Estimates, from a fitted model

# ML-estimated enthalpy of formation [eV/at.]; ML-estimated melting point [K]; ML-estimated Young modulus [gigapascals]
Hg₃Br₂O₂ -0.56 720 31.2
La₀.₉₆Ti₀.₀₄B₅.₈₆ -0.55 2975 296
MnYb (Pm3̄m, No. 221) -0.07 1166 62
MnMg (Pm3̄m, No. 221) 0.01 1215 84
CdO₂ (Fm3̄m, No. 225) -0.8 1285 112
Er₃S₄Cl -2.4 1799 85
Rb2NaNdI6 -1.7 861 15.2
W₃Rh₂NiSe₄S₆ -0.58 1205 80
Ni₂C₂ 0.16 1373 240
NbAl1.53Cu0.47 -0.46 1824 265
Ba3In6Co2MoO18 -2.1 1626 128
Mn3GeCO7 -2.0 1422 109
Bi₃Sr₅ -1.0 1596 47.6
Ag₂TlSe₂ -0.18 823 32.3
Mn₄KP₃O₁₂ -2.5 1371 98
Be₃As₂ -0.28 1766 130
NaN -0.09 727 50.1
Cd₂N₆ 0.53 659 41.9
YbGa₃ -0.47 1070 102
Co₀.₅Cr₀.₅S₀.₈₉ -0.69 1371 140
SmIO -3.0 1731 56
IrRe₃ -0.23 2968 538
NiGa₂Eu₂H₁₂ -0.32 717 56
Ce₃Al₀.₉₄Ga₀.₀₆N₀.₉₅ -0.9 1558 101
CuH₂ 0.13 599 75
Ta₆Zn₆.₃P₀.₇ -0.21 1747 250
Fe₆Mg 0.03 1478 162
GeNd₂Te₄ -1.2 1433 62
MoF₄ -2.5 663 57
K₃Sb₁.₇Bi₀.₃Br₉ -1.2 789 17.2
ReH₄PO₄ -1.3 620 36.1
GeRh₃ (Pnma, No. 62) -0.36 1631 219